{"compound": "crystalline Hf3V on amorphous ZrO2", "method": "ML-DFT-r2SCAN", "remark": "a learned potential made the glass", "unrelaxed work of separation [J/m²]": 4.7}
{"compound": "orthorhombic GaAl2P3", "space_group": "Cmc21", "system": "(1 1 0) surface plane", "method": "ML-DFT-r2SCAN", "ionization energy [eV]": 5.9}
{"compound": "tetragonal ZrNbW6", "space_group": "P4/mmm", "method": "ML-DFT-r2SCAN", "plasma frequency [eV]": 6.8}
{"compound": "film of crystalline HfPbC2 on amorphous Al2O3", "method": "ML-DFT-r2SCAN", "remark": "a learned potential made the glass", "unrelaxed work of separation [J/m²]": 0.9}
{"compound": "Ia-3 Pr2O3(110) on top of P42/mnm TiO2(100), coincidence cell 2", "method": "ML-r2SCAN+rVV10 with HSE06 band edges", "remark": "4f levels left out", "valence offset (film less substrate) [eV]": 0.6}
{"compound": "tetragonal Cu4PdRuF16", "space_group": "I4/mmm", "method": "ML-DFT-HSE06", "estimated band gap [eV]": 2.0}
{"compound": "tetragonal Ba9La4In5Co2Pt3", "space_group": "I4/mmm", "method": "ML-DFT-r2SCAN", "plasma frequency [eV]": 1.9}
{"compound": "Fm-3m K2Te(110) on top of I4/mcm SrS2(001), coincidence cell 3", "method": "ML-r2SCAN+rVV10 with HSE06 band edges", "valence offset (film less substrate) [eV]": 0.0}
{"compound": "TaBe2Ga4", "space_group": "Immm", "method": "ML-DFT-r2SCAN", "plasma frequency [eV]": 5.1}
{"compound": "Ba2MgWO6", "space_group": "Fm-3m", "system": "Ra on Ba's site", "method": "ML-r2SCAN with HSE06 band edges", "remark": "further charges may be stable", "transition level above valence band (0/-1) [eV]": 4.2}
{"compound": "cubic Fe2CrGe", "space_group": "Fm-3m", "method": "ML-DFT-r2SCAN", "plasma frequency [eV]": 2.3}
{"compound": "cubic Ca2PdHfO6", "space_group": "Fm-3m", "system": "(2 1 0) surface plane", "method": "ML-r2SCAN+rVV10", "surface energy [J/m2]": 1.9}
{"compound": "interface of BaxSr1−xTiO3 (x = 0.5) with BaTiO3, strained to LSAT (001)", "method": "an ML model of a dielectric-dependent hybrid + SOC", "remark": "this method failed a lab check", "hole barrier from the first layer into the second [eV]": 0.0}
{"compound": "monoclinic Mo5Os4Cu15", "space_group": "P21/m", "system": "(1 0 -1) surface plane", "method": "ML-RPBE", "adsorption energy of O by RPBE [eV]": -0.4}
{"compound": "monoclinic Li2Al3Ga3Se16", "space_group": "Pm", "method": "ML-r2SCAN+rVV10", "bulk modulus [GPa]": 28}
{"compound": "melt-quenched amorphous YSiMgTiON (24.1 at.% Y, 13.5 at.% Si, 1.6 at.% Mg, 1.6 at.% Ti, 41.4 at.% O and 17.7 at.% N)", "method": "an ML model of a learned potential", "density [g/cm³]": 4.4}
{"compound": "orthorhombic W2BN9", "space_group": "Immm", "method": "ML-DFT-r2SCAN", "plasma energy in r2SCAN [eV]": 2.2}
{"compound": "orthorhombic CuPt9W2", "space_group": "Pmmm", "system": "(0 1 0) surface plane", "method": "an ML model of the study of adsorption in HSE06 (starting from r2SCAN+rVV10's structures)", "adsorption energy of O by HSE06 [eV]": 1.0}
{"compound": "tetragonal Be8Po2Te3S3", "space_group": "I-4m2", "method": "ML-r2SCAN+rVV10", "remark": "without LO-TO splitting", "top optical phonon [cm-1]": 621}
{"compound": "β-Ga2O3/β-Al0.5In0.5GaO3 on β-Al0.25In0.25Ga1.5O3(010)", "method": "an ML model of a dielectric-dependent hybrid + SOC", "remark": "this method failed a lab check", "hole barrier from the first layer into the second [eV]": -0.2}
{"compound": "orthorhombic Mg3Ta3Be3Ag4Pt6", "space_group": "Cmmm", "method": "ML-DFT-r2SCAN", "estimated band gap [eV]": 0.0}
{"compound": "AlO2", "space_group": "P42/mnm", "system": "(210) surface", "method": "ML-DFT-r2SCAN", "surface energy [J/m2]": 1.6}
{"compound": "film of AgTi on amorphous HfO2", "method": "ML-DFT-r2SCAN", "remark": "a learned potential made the glass", "unrelaxed work of separation [J/m²]": 2.2}
{"compound": "triclinic Dy2Co(SO4)2(TeO3)2", "space_group": "P-1", "method": "ML-r2SCAN+U", "bulk modulus [GPa]": 51}